Machine-learning estimates for real and hypothetical materials.

ML-HSE06 hybrid DFT run on Pb₄RbCsI₁₀(110) surface (I-4m2, tetragonal), from the bulk band edges finished: ionization potential = 6.22 eV
ML-r2SCAN+rVV10 with HSE06 band edges run on TlAs₃Se₆ (P2₁/m, monoclinic), Se-site vacancy, under the most favorable growth conditions for the defect (remark: further charges may be stable) finished: formation energy with Fermi level in mid gap = 0.74 eV
ML-r2SCAN meta-GGA run on C₂Pd₃Zn (P4/mmm, tetragonal) finished: energy of formation = 0.05 eV per atom
ML-r2SCAN meta-GGA run on PuAuRb₂O₆ (I4/mmm, tetragonal) finished: hole mass = 2.38 m_e
ML-PBEsol + spin-orbit coupling run on CuZr₂La (P4mm, tetragonal) finished: resistivity at 300 K = 50 μΩ cm
ML-r2SCAN+rVV10 run on In₄SrBaSe₈ (I-4, tetragonal), T = 300 K finished: isotopically pure lattice thermal conductivity = 0.53 W/(m K)
ML-r2SCAN+rVV10 run on Ir (001) in contact with fluorite-type CoSi₂ (111) (remark: this method failed a lab check) finished: work of separation = 5.00 J/m²
ML-r2SCAN meta-GGA run on AlRu₅Sc₄ (P4/mmm, tetragonal) finished: plasma frequency = 6.14 eV
ML-r2SCAN+rVV10 run on non-crystalline Zr₂₉.₅P₃.₃O₆₇.₂ (remark: a learned potential made the glass) finished: density = 5.18 g/cm³
ML-r2SCAN+rVV10 run on Ba3Si2P4 (P21/c) finished: bulk modulus = 50.2 GPa
ML-r2SCAN+rVV10 run on Bi₂MnTe₄ (manganese bismuth telluride) (R-3m, rhombohedral) finished: mean lattice thermal conductivity with one isotope of each element at 300 K by the Boltzmann equation in r2SCAN = 1.44 W/(m K)
ML-r2SCAN+rVV10 with HSE06 band edges run on ML SnS in contact with NiAl (110) (remark: this method failed a lab check) finished: electron barrier = 0.99 eV